Predictions of a model fitted to DFT for materials that may not exist (not first-principles results):

According to ML-r²SCAN, Ag4Te4O13 (space group I4/mcm) has a bulk modulus of 106 GPa.
At the ML-r²SCAN level, Sm2GaGe(111) surface (space group P21/m) shows a work function of 3.59 eV.
According to ML-r2SCAN+D3, amorphous Ge26S74 (remark: a learned potential made the glass) has a formation energy of -0.19 eV/atom.
According to ML-r2SCAN+rVV10 with HSE06 band edges, tetragonal Zr2Ni(110) deposited on cubic ZnS(110) (remark: this method failed a lab check) has an electron barrier of 1.16 eV.
At the ML-r2SCAN with hybrid band edges level, Sc0.6Al0.4O0.91N0.39/InGaAs2 (remark: a learned potential made the glass; this method failed a lab check) shows an electron barrier of 2.47 eV.
According to ML-r2SCAN+rVV10, monoclinic Cu2GeS3(010) grown on tetragonal NbAs(001), coincidence cell 4 (remark: this method failed a lab check) has a work of separation of 2.99 J/m².
At the ML-r2SCAN+rVV10 with HSE06 band edges level, ML PtTe2 supported on RuAl(110) (remark: this method failed a lab check) shows an electron barrier of 0.96 eV.
At the ML-r2SCAN+rVV10 with HSE06 band edges level, a Te-site vacancy in Zn2CdTe2Se (space group Cmc21) (in the growth that favours it most) (remark: further charges may be stable) shows a formation energy with Fermi level in mid gap of 1.95 eV.
According to ML-HSE, Sb incorporated on the Te sublattice in ordered ZnTe0.25S0.75 (space group P-43m) (remark: further charges may be stable) has a transition level above valence band (0/-1) of 0.88 eV.
According to an ML model of a dielectric-dependent hybrid + SOC, β-In0.5Ga1.5O3/β-AlIn0.5Ga0.5O3 on β-In0.25Ga1.75O3(010) (remark: this method failed a lab check) has an electron barrier from the first layer into the second of 0.53 eV.
At the ML-r²SCAN level, AlTi6O3 (space group I4mm) shows a resistivity at 300 K of 53 μΩ cm.
According to ML-r2SCAN, quasi-harmonic to first order, CaRh3P2 (space group C2/m) has a mean linear thermal expansion at 300 K by r2SCAN of 9.6 10⁻⁶/K.
At the ML-r2SCAN+rVV10 level, the interchange of one Se atom and one Nb atom in MnNb3Se6 (space group P6322) (charge: 0) shows an energy to exchange two nearby atoms of 5.42 eV.
At the ML-HSE level, W on Ta's site in Ca4RhTaO8 (space group Cmmm) (remark: further charges may be stable) shows a transition level above valence band (+1/0) of 2.25 eV.
According to ML-r²SCAN, Ac2ErS2BrO2 (space group P2/c) has a mean electron mass of 0.75 electron masses.
According to ML-HSE, glassy 37MgO·38SiO2·25SrO (remark: a learned potential made the glass) has a predicted gap with tail states of 5.24 eV.
According to an ML model of a dielectric-dependent hybrid + SOC, the KNbO3/Na0.5K0.5SbO3 heterojunction on a (001) PbSnO3 substrate (remark: this method failed a lab check) has an electron barrier from the first layer into the second of -1.38 eV.
At the ML-r2SCAN+rVV10 level, InSbTeO5F4 (space group P-1) shows a hole mass of 7.4 m_e.
At the ML-r2SCAN+U level, RaCo2(PO4)2 (space group P-3) shows a hole mass of 19.5 m_e.
At the ML-r²SCAN level, Ni2Ge on 4H-SiC(0001) shows an interface energy of 1.46 J/m².
At the ML-r2SCAN+rVV10 level, Pca21 ZrO2(100) on R-3m KYS2(10-14) (remark: this method failed a lab check) shows a work of separation of 0.94 J/m².
At the ML-r2SCAN+rVV10 level, glassy 56TiO2·44MgO (remark: a learned potential made the glass) shows a density of 3.64 g/cm³.
At the ML-r²SCAN level, BiMn(AsO4)2 (space group Imm2) shows an energy of formation of -1.46 eV per atom.
At the ML-r2SCAN+rVV10 level, ordered CaBr1.5Cl0.5 (space group C2/m) shows a hole mass of 1.98 m_e.